# Machine-learning estimates for real and hypothetical materials (not simulated directly)

Q: What does ML-r²SCAN give for a dilute Ni impurity in fcc Ag?
A: The solution energy relative to the elemental solute is 0.94 eV.

Q: What does ML-r²SCAN give for a dilute In impurity in W in Pm-3n, No. 223?
A: The solution energy relative to the elemental solute is 1.91 eV.